formula & method & remark & static dielectric constant \\
\hline
a-Al$_{29.4}$Ti$_{7.3}$Si$_{1.5}$O$_{61.8}$ & ML-r²SCAN & a learned potential made the glass & 11.0 \\